Crystal & Space group & System & Theory & IP [eV] \\
\hline
Zn2SiO4 & I-42d & (110) surface, from the bulk band edges & ML-r²SCAN+rVV10 & 8.6 \\
(110)-oriented BeAl2O4 surface & Fd-3m, No. 227 & from the bulk band edges & ML-r²SCAN+U & 7.9 \\
(10-1)-oriented ScS4 surface & C2/c, No. 15 & from the bulk band edges & ML-r²SCAN+rVV10 & 5.6 \\
(10-12)-oriented CaBe2As2 surface & P-3m1, No. 164 & from the bulk band edges & ML-r2SCAN & 4.1 \\
Nb3Se5F7 & P21/m & (20-1) surface, from the bulk band edges & ML-r²SCAN+rVV10 & 5.7 \\
(011)-oriented LaBi3S6 surface & P21/m, No. 11 & from the bulk band edges & ML-r²SCAN+rVV10 & 5.8 \\
(010)-oriented Cu2MgSnTe3S surface & Cm, No. 8 & from the bulk band edges & ML-HSE06 & 5.6 \\
(10-2)-oriented Li3Co3Ti6O16 surface & P21, No. 4 & from the bulk band edges & ML-HSE06 & 5.0 \\